Estimates from a network trained on simulations

ML-r2SCAN+rVV10 with HSE06 band edges gives Fe(110) on a wolframite-structured ZnWO$_{4}$(010) substrate an n-SBH of 0.44 eV.

ML-r2SCAN predicts that Bi$_{2}$SnO$_{5}$ (Cmc2$_{1}$) has an optical dielectric constant calculated with r2SCAN of 5.03.

ML-r2SCAN gives Ta$_{5}$MoC$_{4}$ (Pnma) a plasma frequency ω$_{p}$ of 3.32 eV.

ML-DD-r2SCANH with spin-orbit coupling predicts that Ca2Ta2O7 (Fd-3m) has a predicted band-gap energy of 4.52 eV.